According to an ML model of a dielectric-dependent hybrid + spin-orbit coupling, the junction between NaNbO3 and LaScO3 (substrate: NaTa0.25Nb0.75O3(001)) (remark: this method failed a lab check) has a conduction band lineup (LaScO3 measured from NaNbO3) of 2.98 eV.
At the ML model of a dielectric-dependent hybrid + spin-orbit coupling level, the junction between Ba0.5Sr0.5Hf0.25Sn0.75O3 and Ca0.5Sr0.5HfO3 (substrate: Sr0.5Pb0.5Ti0.75Ge0.25O3(001)) (remark: this method failed a lab check) shows a conduction band lineup (Ca0.5Sr0.5HfO3 measured from Ba0.5Sr0.5Hf0.25Sn0.75O3) of 1.43 eV.
According to an ML model of a dielectric-dependent hybrid + spin-orbit coupling, the junction between BiGaO3 and LaAl0.75Sc0.25O3 (substrate: SrHfO3(001)) (remark: this method failed a lab check) has a conduction band lineup (LaAl0.75Sc0.25O3 measured from BiGaO3) of 2.07 eV.
According to an ML model of a dielectric-dependent hybrid + spin-orbit coupling, the junction between Ba0.5Ca0.5HfO3 and Sr0.5Ca0.5ZrO3 (substrate: PbHfO3(001)) (remark: this method failed a lab check) has a conduction band lineup (Sr0.5Ca0.5ZrO3 measured from Ba0.5Ca0.5HfO3) of -0.07 eV.
According to an ML model of a dielectric-dependent hybrid + spin-orbit coupling, the junction between β-AlIn0.5Ga0.5O3 and β-Al1.25In0.25Ga0.5O3 (substrate: β-In0.25Ga1.75O3(−201)) (remark: this method failed a lab check) has a conduction band lineup (β-Al1.25In0.25Ga0.5O3 measured from β-AlIn0.5Ga0.5O3) of 0.37 eV.
According to an ML model of a dielectric-dependent hybrid + spin-orbit coupling, the junction between PbSnO3 and KNb0.75Sb0.25O3 (substrate: KSbO3(001)) (remark: this method failed a lab check) has a conduction band lineup (KNb0.75Sb0.25O3 measured from PbSnO3) of -0.62 eV.
At the ML model of a dielectric-dependent hybrid + spin-orbit coupling level, the junction between SrGeO3 and CaSnO3 (substrate: BaZrO3(001)) (remark: this method failed a lab check) shows a conduction band lineup (CaSnO3 measured from SrGeO3) of 1.39 eV.
At the ML model of a dielectric-dependent hybrid + spin-orbit coupling level, the junction between β-(In0.125Ga0.875)2O3 and β-AlGaO3 (substrate: β-Al0.25In0.5Ga1.25O3(−201)) (remark: this method failed a lab check) shows a conduction band lineup (β-AlGaO3 measured from β-In0.25Ga1.75O3) of 0.75 eV.
At the ML model of a dielectric-dependent hybrid + spin-orbit coupling level, the junction between β-AlGaO3 and β-AlIn0.5Ga0.5O3 (substrate: β-Ga2O3(001)) (remark: this method failed a lab check) shows a conduction band lineup (β-AlIn0.5Ga0.5O3 measured from β-AlGaO3) of -0.75 eV.
At the ML model of a dielectric-dependent hybrid + spin-orbit coupling level, β-Al1.25In0.5Ga0.25O3/β-Al0.5In0.25Ga1.25O3 on β-Al0.25In0.25Ga1.5O3(001) (remark: this method failed a lab check) shows a conduction band lineup (β-Al0.5In0.25Ga1.25O3 measured from β-Al1.25In0.5Ga0.25O3) of -0.26 eV.
At the ML model of a dielectric-dependent hybrid + spin-orbit coupling level, the junction between Ba0.5Sr0.5HfO3 and BaTiO3 (substrate: Y0.5Bi0.5ScO3(001)) (remark: this method failed a lab check) shows a conduction band lineup (BaTiO3 measured from Ba0.5Sr0.5HfO3) of -1.99 eV.
According to an ML model of a dielectric-dependent hybrid + spin-orbit coupling, the junction between CaZrO3 and Ba0.5Ca0.5TiO3 (substrate: La0.5Bi0.5Al0.25In0.75O3(001)) (remark: this method failed a lab check) has a conduction band lineup (Ba0.5Ca0.5TiO3 measured from CaZrO3) of -2.15 eV.
According to an ML model of a dielectric-dependent hybrid + spin-orbit coupling, the junction between β-Al0.75In0.25GaO3 and β-Al0.75In0.5Ga0.75O3 (substrate: β-Al1.5Ga0.5O3(−201)) (remark: this method failed a lab check) has a conduction band lineup (β-Al0.75In0.5Ga0.75O3 measured from β-Al0.75In0.25GaO3) of -0.40 eV.
According to an ML model of a dielectric-dependent hybrid + spin-orbit coupling, the junction between β-Al0.5In0.25Ga1.25O3 and β-(Al0.625Ga0.375)2O3 (substrate: β-In0.25Ga1.75O3(−201)) (remark: this method failed a lab check) has a conduction band lineup (β-Al1.25Ga0.75O3 measured from β-Al0.5In0.25Ga1.25O3) of 0.67 eV.
According to an ML model of a dielectric-dependent hybrid + spin-orbit coupling, Sr0.5Pb0.5Hf0.75Sn0.25O3/PbTiO3 on GdScO3(001) (remark: this method failed a lab check) has a conduction band lineup (PbTiO3 measured from Sr0.5Pb0.5Hf0.75Sn0.25O3) of -1.47 eV.
According to an ML model of a dielectric-dependent hybrid + spin-orbit coupling, the junction between β-Al0.75In0.5Ga0.75O3 and β-(Al0.75Ga0.25)2O3 (substrate: β-Al1.5In0.5O3(010)) (remark: this method failed a lab check) has a conduction band lineup (β-Al1.5Ga0.5O3 measured from β-Al0.75In0.5Ga0.75O3) of 1.55 eV.